Properties predicted by machine learning for possibly hypothetical materials (not calculations)

[ML-r2SCAN meta-GGA] NaGdMgTeO6 (space group P21): hole mass = 6.7 m_e
[ML-r2SCAN meta-GGA] In₂Li₄PbPu₃Ti₂ (space group P4mm): plasma frequency = 1.40 eV